crystal; symmetry; system; functional; remark; result
rhombohedral AlF3(10-11) covered by hexagonal MoTe2(0001); -; -; ML-r²SCAN+rVV10 with HSE06 band edges; -; hole barrier from MoTe2 into AlF3 7.04 eV
amorphous Se61Ti39 oxide; -; -; ML-r²SCAN with HSE06's shift; "a learned potential made the glass; this method failed a lab check"; estimated Tauc optical gap 3.96 eV
amorphous As41Ge21Se38; -; -; ML-r²SCAN+rVV10; a learned potential made the glass; energy of formation -0.04 eV/atom
Fm-3m Ag(100) on Pbam Pb3O4(100); -; -; ML-r²SCAN+rVV10 with HSE06 band edges; this method failed a lab check; Ec − EF at the interface 0.08 eV
rhombohedral AlMg2S8Sc3; R-3m; -; ML-DFT-r2SCAN; without LO-TO splitting; highest phonon wavenumber at q = 0 (without LO–TO splitting) 395 1/cm
I solute in Ni at 800 K; -; -; ML-DFT-r2SCAN; -; GB segregation free energy -1.31 eV
InSe(0001) (P6_3/mmc) covered by tetragonal NiSi3P4(102); -; -; ML-r²SCAN+rVV10 with HSE06 band edges; -; hole barrier from NiSi3P4 into InSe 0.30 eV
two-layer P2Te2Se; -; -; ML-r²SCAN+rVV10; this method failed a lab check; ideal work of separation 0.330 J/m^2
monoclinic Ga(OH)2Cl·2H2O; C2/c; -; ML-r²SCAN+rVV10; -; bulk elastic modulus 29.4 GPa
a-Si0.81Ti0.11Sc0.08O1.68N0.19; -; -; ML-DFT-r2SCAN; a learned potential made the glass; ΔEf -2.76 eV/atom
rhombohedral MgPSe3(0001) covered by cubic CdS(100); -; -; ML-r²SCAN+rVV10 with HSE06 band edges; -; hole barrier from CdS into MgPSe3 0.99 eV
a-Li0.36Al0.32Si0.32O0.71N0.4; -; -; ML-r²SCAN with HSE06's shift; "a learned potential made the glass; this method failed a lab check"; estimated Tauc optical gap 5.16 eV
rhombohedral Al2O3(0001) covered by hexagonal ZnS(0001)A [4H polytype], fit 2; -; -; ML-r²SCAN+rVV10 with HSE06 band edges; -; hole barrier from ZnS into Al2O3 1.03 eV
rhombohedral C7Sc5W2; R-3m; -; ML-DFT-r2SCAN; -; estimated electronic band gap 0.00 eV
orthorhombic O3PbZr; Amm2; -; ML-DD-r²SCANH; -; estimated electronic band gap 4.07 eV
orthorhombic F4Pt; Fdd2; -; ML-DFT-r2SCAN; -; effective mass of holes 9.0 m₀
Ni2Si; I4/mmm; neutral Si vacancy, Si-rich; ML-DFT-r2SCAN; -; defect formation enthalpy ΔHf 1.98 eV
Na2TcF6; P-3m1; -; ML-r²SCAN and HSE06; -; static dielectric constant κ 6.9
Na solute in Al at 500 K; -; -; ML-DFT-r2SCAN; -; GB segregation free energy -0.82 eV
Si0.25Ge0.75/Si0.9375Sn0.0625 on Si0.75Ge0.25(001); -; -; ML-HSE06 with spin–orbit coupling; this method failed a lab check; electron barrier from Si0.25Ge0.75 into Si0.9375Sn0.0625 -0.31 eV
SrSb2S4; Cmcm; -; ML-DFT-HSE06; -; estimated electronic band gap 0.63 eV
cubic HfO8W2; P2_13; As substituting for O; ML-r²SCAN with HSE06 band edges; further charges may be stable; trap level Et − Ev (0/-) 3.28 eV
a-La0.61Si0.39O1.43N0.18; -; -; an ML model of a learned potential; -; mass density (ρ) 5.13 g/cm3
triclinic Ag16RhS16Sn7Te8; P1; Ag-on-Sn antisite; ML-r²SCAN with HSE06 band edges; further charges may be stable; trap level Et − Ev (0/-) 0.42 eV